# Values estimated by a neural network (not simulated directly)

When a VB$_2$/GaP(001) Schottky contact is calculated with ML-r2SCAN, the specific interfacial energy is 1.59 J/m². When the (010) surface of triclinic CuHfZr$_3$Ta$_3$O$_{16}$ in P1 is calculated with ML-r2SCAN, the ionisation energy is 5.37 eV. We ran ML-r2SCAN on silicon aluminum yttrium oxynitride glass (Si$_{0.72}$Al$_{0.19}$Y$_{0.09}$O$_{1.519}$N$_{0.227}$) (remark: a learned potential made the glass) and found that its formation energy E$_f$ is -2.74 eV atom⁻¹. When Ti$_{0.79}$Nb$_{0.21}$O$_x$ glass is calculated with ML-r2SCAN (remark: a learned potential made the glass), the static k value is 31.0. We ran ML-r2SCAN+rVV10 on Ca14P3C7I14N19 in Cmc21 and found that its predicted bandgap energy is 3.45 eV. When tetragonal Sn$_2$IBrF$_2$ in P4mm is calculated with ML-r2SCAN+rVV10, the valence-band hole effective mass is 0.93 m0. When the (331) surface of cubic intermetallic ScWRu$_2$ in Fm$\bar{3}$m is calculated with ML-r2SCAN, the surface energy is 2.10 J/m². We ran ML-r2SCAN on hafnium zirconium oxynitride glass (Hf$_{0.87}$Zr$_{0.13}$O$_{1.128}$N$_{0.581}$) (remark: a learned potential made the glass) and found that its static k value is 24.2. When cubic LaN(100) covered by rhombohedral InF$_3$(01$\bar{1}$2) is calculated with ML-r2SCAN+rVV10 with HSE06 band edges, the band offset VBM(InF$_3$) − VBM(LaN) is -5.84 eV. We ran ML-r2SCAN on orthorhombic GeSi$_3$C$_4$ in Pmn2$_1$ and found that its bulk modulus is 219 GPa. We ran ML-r2SCAN on P$_{0.54}$Ni$_{0.24}$Hf$_{0.22}$ glass (remark: a learned potential made the glass; the modulus is about 15% above a fully relaxed glass's) and found that its E is 118 GPa. We ran ML-r2SCAN on the (102) surface of tetragonal YZnAsO in P4/nmm and found that its ionisation energy is 3.83 eV. When the InP/Hg$_{0.3125}$Mg$_{0.6875}$S$_{0.5}$Te$_{0.5}$ heterojunction, coherently strained to (001)-oriented In$_{0.375}$Al$_{0.625}$As is calculated with ML-HSE06 with spin–orbit coupling (remark: this method failed a lab check), the band offset CBM(Hg$_{0.3125}$Mg$_{0.6875}$S$_{0.5}$Te$_{0.5}$) − CBM(InP) is 0.15 eV. We ran ML-r2SCAN on the (110) surface of tetragonal FeRhNbO$_6$ (iron rhodium niobium oxide) in P4$_2$nm (from the bulk band edges) and found that its ionisation energy is 6.50 eV. We ran ML-r2SCAN with HSE06 band edges on Dy$_\text{Cd}$ in tetragonal cadmium silicon arsenide in I$\bar{4}$2d (remark: further charges may be stable; 4f levels left out) and found that its donor level (+/0) above E$_v$ is 1.43 eV. When triclinic B$_7$H$_{10}$CuO$_{10}$ in P$\bar{1}$ is calculated with ML-HSE06, the predicted bandgap energy is 4.19 eV. We ran ML-r2SCAN+rVV10 on K2AlCl4F in Pm and found that its electron effective mass is 0.49 m0. When the (100) surface of orthorhombic K$_2$InGe$_4$As$_7$ in Pmn2$_1$ is calculated with ML-r2SCAN+rVV10, the ionisation energy is 3.76 eV. When monoclinic magnesium gallium selenide in C2/m is calculated with ML-r2SCAN+rVV10 (remark: without LO-TO splitting), the highest-frequency Γ mode without LO–TO splitting is 320 cm-1. When Ca2DySi in Amm2 is calculated with ML-r2SCAN (remark: 4f levels left out), the predicted bandgap energy is 0.00 eV. We ran ML-r2SCAN on the (001) surface of monoclinic HfMoO$_4$ (hafnium molybdenum oxide) in C2/m and found that its work function is 4.99 eV. When the (100) surface of monoclinic Ba$_4$Ru$_2$O$_9$ (barium ruthenium oxide) in P2$_1$/c (from the bulk band edges) is calculated with ML-r2SCAN, the ionisation energy is 2.76 eV. We ran ML-HSE06 with spin–orbit coupling on the GaSb$_{0.5}$As$_{0.5}$/GaSb$_{0.75}$P$_{0.25}$ heterojunction, coherently strained to (110)-oriented GaSb (remark: this method failed a lab check) and found that its band offset VBM(GaAs$_{0.5}$Sb$_{0.5}$) − VBM(GaP$_{0.25}$Sb$_{0.75}$) is -0.06 eV. We ran ML-r2SCAN+rVV10 on the (010) surface of triclinic C$_{16}$H$_8$S$_4$Se$_4$ in P$\bar{1}$ and found that its ionisation energy is 5.05 eV.